Ti2SnO5 in C2/m | ML-HSE06 hybrid DFT | ΔHf -2.66 eV atom⁻¹
Yb2Ge2O7 in Imm2 | ML-r2SCAN meta-GGA | ΔHf -2.61 eV atom⁻¹
Ba2Mg3In5 in P-4m2, No. 115 | ML-r2SCAN meta-GGA | ΔHf -0.43 eV atom⁻¹
Rb3AuRu4O12 in R3 | ML-r2SCAN meta-GGA | ΔHf -1.21 eV atom⁻¹
Rh5Cu2GaB2 in P4/mbm, No. 127 | ML-r2SCAN meta-GGA | ΔHf -0.38 eV atom⁻¹
W5Ge3 in I-43m, No. 217 | ML-r2SCAN+rVV10 | ΔHf 0.22 eV atom⁻¹
Ca2MgPd3As4 in P-4m2 | ML-r2SCAN meta-GGA | ΔHf -0.82 eV atom⁻¹
Cs2Pb2ICl5 in R-3m | ML-r2SCAN+rVV10 | ΔHf -1.71 eV atom⁻¹